# Properties predicted by machine learning for materials that may not exist (not calculations)

[ML-r2SCAN+rVV10] Pm-3m CsBr(110) on Fm-3m NaCl(100) (remark: this method failed a lab check): work of separation = 0.24 J/m²
[ML-r2SCAN+rVV10] P4/mmm TiAlN2(001) [rock salt (100)] on Cmcm YSi(001), fit 4 (remark: this method failed a lab check): work of separation = 1.60 J/m²
[ML-r2SCAN+rVV10] I4/mmm Sr4As2O(001) on I41/amd InPO4(110) (remark: this method failed a lab check): work of separation = 1.03 J/m²
[ML-r2SCAN+rVV10] I41/amd Mo2N(001) on Pnma MgB4(101) (remark: this method failed a lab check): work of separation = 2.92 J/m²
[ML-r2SCAN+rVV10] P63/mmc InSe(0001) on P3221 SiO2(01-11) (remark: this method failed a lab check): work of separation = 0.31 J/m²
[ML-r2SCAN+rVV10] Pm-3m FeCo (110)/Pna21 BeSiN2 (010) (remark: this method failed a lab check): work of separation = 2.49 J/m²
[ML-r2SCAN+rVV10] Pna21 CdP2 (100)/P4mm BaTiO3 (100) (remark: this method failed a lab check): work of separation = 0.82 J/m²
[ML-r2SCAN+rVV10] P4/mmm FePt (001)/P42/mnm ZnSb2O6 (100), fit 3 (remark: this method failed a lab check): work of separation = 3.11 J/m²
[ML-r2SCAN+rVV10] C2/c Pd5B2 (100)/P63/mmc MoTe2 (0001) (remark: this method failed a lab check): work of separation = 1.21 J/m²
[ML-r2SCAN+rVV10] P6422 TaSi2 (10-10)/R-3c Al2O3 (0001), fit 2 (remark: this method failed a lab check): work of separation = 2.05 J/m²
[ML-r2SCAN+rVV10] Fm-3m HoAs(100) on Pm-3m ZrRh3(110) (remark: this method failed a lab check): work of separation = 2.98 J/m²
[ML-r2SCAN+rVV10] Fm-3m Cs2PbCl6 (111)/P213 ZrOS (100) (remark: this method failed a lab check): work of separation = 0.89 J/m²
[ML-r2SCAN+rVV10] Fdd2 PtF4 (100)/R-3m NaInSe2 (10-11) (remark: this method failed a lab check): work of separation = 1.33 J/m²
[ML-r2SCAN+rVV10] P6/mmm YSi2 (10-10)/P4/nmm ZrSiS (001), fit 2 (remark: this method failed a lab check): work of separation = 0.52 J/m²
[ML-r2SCAN+rVV10] P63mc CdS(11-20) on I4/mcm SrS2(001) (remark: this method failed a lab check): work of separation = 0.71 J/m²
[ML-r2SCAN+rVV10] Im-3m Na (111)/R-3m Sb2Te2Se (0001) (remark: this method failed a lab check): work of separation = 0.69 J/m²
[ML-r2SCAN+rVV10] Cmcm BaCu4S3 (011)/C2/c ZnSiO3 (010) (remark: this method failed a lab check): work of separation = 0.87 J/m²
[ML-r2SCAN+rVV10] I4/mmm Ba2ZrO4 (001)/Fm-3m KBr (110) (remark: this method failed a lab check): work of separation = 0.34 J/m²
[ML-r2SCAN+rVV10] Pm-3m RbGeI3 (110)/P42/mnm TiO2 (100) (remark: this method failed a lab check): work of separation = 0.28 J/m²
[ML-r2SCAN+rVV10] F-43m AlSb(110) on R-3m NaHoS2(10-14), fit 2 (remark: this method failed a lab check): work of separation = 0.39 J/m²
[ML-r2SCAN+rVV10] P63/m AcBr3 (10-10)/Pmn21 Cu2HgSiSe4 (010) (remark: this method failed a lab check): work of separation = 0.22 J/m²
[ML-r2SCAN+rVV10] P-6m2 WC (10-11)/I-4 ZnAl2Se4 (001) (remark: this method failed a lab check): work of separation = 1.85 J/m²
[ML-r2SCAN+rVV10] R-3m RbLuO2 (10-14)/P21/c ZrO2 (110), fit 2 (remark: this method failed a lab check): work of separation = 1.41 J/m²
[ML-r2SCAN+rVV10] P63/mmc AuSn(10-11) on R-3c Ga2O3(0001) (remark: this method failed a lab check): work of separation = 1.04 J/m²